Throughout this document, values are a machine-learned model's estimates of what the named functional would produce, not calculations or measurements. Some random noise has been added.

The surrogate HSE06 data give the pair binding energy (neutral defects, positive = bound) for Mg on La's site next to interstitial Ag in hexagonal La2O3 (P-3m1) as 4.8 eV.
The surrogate HSE06 data give the pairing energy (energy released on pairing) for neutral defects for the Al_i-Mg_Ga complex in GaN as 3.92 eV.
We consider a nearest-neighbor Pt_i–Nb_Si pair in 4H-SiC (P6_3mc, no. 186), for which the surrogate HSE06 association energy (positive means attraction) for neutral defects is 1.4 eV.
Property: binding energy Eb for neutral defects (> 0 is attractive); system: the Au_Al–Au_i center in θ-Al2O3 (C2/m, monoclinic); surrogate HSE06 value: about 2.2 eV.
As for an extra Cr atom on the monolayer in the first coordination shell of an added Ru atom on top of the layer in 1L-WSe2, the complex binding energy (sum of the two neutral formation energies minus that of the neutral pair) with surrogate HSE06 comes out at 2.8 eV.
For the binding energy of the complex (positive = bound) for neutral pair from neutral constituents of F on Te's site next to interstitial Au in ZnTe (F-43m), surrogate HSE06 yields 2.3 eV.
For zirconium replacing cerium next to an interstitial vanadium atom in ceria (CeO2), we find the surrogate HSE06 complex binding energy (energy cost of separating the pair) for neutral defects to be 1.4 eV.
Surrogate HSE06 binding energy (positive if they attract) (between neutral defects) for Br_S-Ge_Mo in molybdenite (MoS2) (P6_3/mmc): 1.4 eV.
Applied to the Ni-Ag pair (Ni(La)–Ag(i)) in hexagonal lanthanum sesquioxide, surrogate HSE06 gives the binding energy for neutral pair from neutral constituents (positive if bound) as 2.3 eV.
For the nearest-neighbour pair of Br substituting for S and the Fe adatom in 1L-MoS2, the binding energy (energy released when two neutral defects form a neutral pair) at the surrogate HSE06 level of theory is about 1.8 eV.
The surrogate HSE06 value of the pair binding energy for neutral pair from neutral constituents (energy cost of separating the pair) for the Vac(O)–H(O) pair in rutile GeO2 is about 0.5 eV.
Note on a complex of a Fe interstitial defect and a W substitutional on Zr (Feᵢ–W_Zr) in HfZrO₄ (Pc, an ordered alloy): pair binding energy (neutral pair from neutral constituents, > 0 is attractive) with surrogate HSE06 is 3.3 eV.
The binding energy (positive if they attract) (between neutral defects) obtained with surrogate HSE06 for a pair made of a strontium dopant on a magnesium site and a magnesium vacancy in rock-salt MgO is 0.78 eV.
In surrogate HSE06, the complex binding energy for neutral defects (> 0 is attractive) associated with the vacancy–Li complex (Va_O–Li_i) in rutile titanium dioxide (P42/mnm) is 0.8 eV.
